{"compound": "silver gallium oxide (AgGaO₂)", "space_group": "R3̄m, rhombohedral", "method": "ML-HSE06, of the electrons alone, at long wavelengths", "refractive index": 2.23}
{"compound": "InSSe", "space_group": "P2₁/c, monoclinic", "method": "ML-r2SCAN and r2SCAN+rVV10", "refractive index": 2.72}
{"compound": "Y₂NiPdO₆", "space_group": "P2₁/c, monoclinic", "method": "ML-HSE06", "refractive index": 2.39}
{"compound": "Mg₂Ti₂O₇", "space_group": "Cm, monoclinic", "method": "ML-r²SCAN", "refractive index": 1.98}
{"compound": "Rb16CuHg7Se2S14", "space_group": "Cm", "method": "ML-r²SCAN", "refractive index": 2.02}
{"compound": "CrSbS₄", "space_group": "C2/m, monoclinic", "method": "ML-HSE06", "refractive index": 2.84}
{"compound": "CsKNa2Li12Ge4O16", "space_group": "I4/m", "method": "ML-HSE06", "refractive index": 1.652}
{"compound": "SrReH₉", "space_group": "P6₃/mmc, hexagonal", "method": "ML-HSE06", "refractive index": 1.90}